Approximate values from a learned model for materials that may not exist (not calculations):

ML-r2SCAN+rVV10 gives C$_{18}$H$_{21}$O$_6$P (P1, triclinic) an average sound velocity of 2.13 km/s.

ML-r2SCAN+rVV10 predicts that Zn$_6$In$_2$OF (P$\bar{1}$, triclinic) has an average sound velocity of 2.07 km/s.

ML-r2SCAN meta-GGA predicts that ErCuSe2 (Pnma) has an average sound velocity of 2.29 km/s.

ML-r2SCAN meta-GGA gives Sr$_2$Rh$_4$ZnAl$_3$ (P$\bar{3}$1m, trigonal) an average sound velocity of 2.77 km/s.

ML-r2SCAN meta-GGA predicts that LaCe$_3$ (R$\bar{3}$m, rhombohedral) has an average sound velocity of 1.91 km/s.

ML-r2SCAN meta-GGA gives InCu2SbPt7Rh3 (I4/mmm) an average sound velocity of 2.42 km/s.

ML-r2SCAN meta-GGA gives Mg8FeZn2 (Immm) an average sound velocity of 3.43 km/s.

ML-r2SCAN+rVV10 gives ordered Al$_{3.5}$In$_{3.5}$Au$_3$ (R3m, rhombohedral) an average sound velocity of 1.96 km/s.

ML-r2SCAN meta-GGA predicts that Hf$_2$Ru$_5$SiB$_2$ (P4/mbm, tetragonal) has an average sound velocity of 3.91 km/s.

ML-r2SCAN meta-GGA gives Ba$_2$Sr$_2$Ca$_5$Y$_2$Pt$_4$ (R$\bar{3}$, rhombohedral) an average sound velocity of 1.65 km/s.

ML-r2SCAN meta-GGA gives VCr2Ge (P42/mmc) an average sound velocity of 4.35 km/s.

ML-r2SCAN meta-GGA predicts that Sc$_5$Cu$_4$Zn (P4/mmm, tetragonal) has an average sound velocity of 3.30 km/s.